Crystal, Space group, Case, Functional, Remark, Result
triclinic Al2Ba3Li2O10Sb2, No. 1, "Sb_Al center, growth conditions giving the lowest defect formation energy", ML-r2SCAN with HSE06 band edges, further charges may be stable, defect formation energy at mid-gap 1.17 eV
triclinic Cl2NbSe2, No. 2, F_Se center, "an ML model of the study of a defect (r2SCAN+rVV10, against HSE06's band edges)", further charges may be stable, mid-gap defect formation energy in the most favourable chemical-potential limit 0.99 eV
hexagonal O26Si4Sr3Ta6, No. 189, "Ca_Sr center, growth conditions giving the lowest defect formation energy", ML-r2SCAN with HSE06 band edges, further charges may be stable, defect formation energy at mid-gap 0.28 eV
tetragonal germanium(IV) sulfide, No. 137, "Cl_S center, growth conditions giving the lowest defect formation energy", ML-r2SCAN+rVV10 with HSE06 band edges, further charges may be stable, defect formation energy at mid-gap 1.04 eV
monoclinic B3H6HoO9, No. 14, "B_i center, growth conditions giving the lowest defect formation energy", ML-r2SCAN with HSE06 band edges, further charges may be stable, defect formation energy at mid-gap 5.37 eV
orthorhombic AgIn5Se8, No. 51, "Se_Ag center, growth conditions giving the lowest defect formation energy", ML-r2SCAN+rVV10 with HSE06 band edges, further charges may be stable, defect formation energy at mid-gap 0.85 eV
YVO4, I41/a, Sm on Y's site, "an ML model of the study of a defect (r2SCAN, against HSE06's band edges)", further charges may be stable, mid-gap defect formation energy in the most favourable chemical-potential limit 0.19 eV
triclinic La4O12Zr3, No. 1, "Zr_i center, growth conditions giving the lowest defect formation energy", ML-r2SCAN with HSE06 band edges, further charges may be stable, defect formation energy at mid-gap -1.96 eV